Machine-learning estimates for materials that may not exist (not first-principles results):

At the ML-r²SCAN level, BaCa2In5Ag4Au6 (#146) shows a plasma frequency of 3.57 eV. At the ML-r²SCAN level, CuWO3 (#8) shows a plasma frequency of 1.51 eV. According to ML-r²SCAN, FeCuAl2 (#123) has a plasma frequency of 4.46 eV. At the ML-r2SCAN+rVV10 level, SrFe2Sb (R-3m) shows a plasma frequency of 3.28 eV.